{"formula": "HgCd2Te2S", "sg": "Cmc21", "xc": "ML-r2SCAN+rVV10", "shear-wave speed cs [km/s]": 1.47}
{"formula": "RhPdGa2", "sg": "P4/mmm", "xc": "ML-r²SCAN", "elastic anisotropy (universal index)": 1.45}
{"formula": "hexagonal MnBaH9", "sg": "P63/mmc", "xc": "ML-r²SCAN", "m* of holes parallel to the (001) plane [m₀]": 5.5}
{"formula": "rhombohedral InZnSr2", "sg": "R3m", "xc": "ML-rev-vdW-DF2", "ρ [g/cm3]": 4.23}